Estimates for ideal, clean interfaces

Q: What does ML-predicted r2SCAN+rVV10 give for NbSi2(0001) with a Cu(111) overlayer (remark: this method has passed no lab check, and failed one on pairs that react)?
A: The work of separation is 3.32 J/m².

Q: What does ML-predicted r2SCAN+rVV10 give for cubic RhSi(110) on top of trigonal SiO2(01-11) (remark: this method failed a lab check: work of separation)?
A: The work of separation is 1.55 J/m².

Task: estimate the ML-predicted r2SCAN+rVV10 result for Pb(001) on GeO2(101) (rutile structure) (remark: this method failed a lab check: a work of adhesion's change between two substrates).
Answer: work of separation 0.7 J/m²

Task: estimate the ML-predicted r2SCAN+rVV10 result for trigonal Ti2O(10-10) on top of hexagonal LaZn5(10-10).
Answer: work of separation 3.32 J/m²